Formula; Symmetry; System; Method; Result
HgIn2Te2; Ibam, no. 72; (010) face; an ML model of the study of adsorption in HSE06 (starting from r²SCAN's structures); adsorption energy E_ads of Cl at the HSE06 level -0.05 eV
ordered Sr0.5Ca0.5Y; P4mm, no. 99; (110) face; ML-RPBE; RPBE adsorption energy of N -2.40 eV
ordered Ba0.5Sr0.5Co2O4; P2_1, no. 4; (001) face; an ML model of the study of adsorption in HSE06 (starting from r²SCAN+rVV10's structures); CO adsorption energy (HSE06) -0.58 eV
La2RuSi; R3m, no. 160; (11-20) face; ML-RPBE; RPBE adsorption energy of N -1.62 eV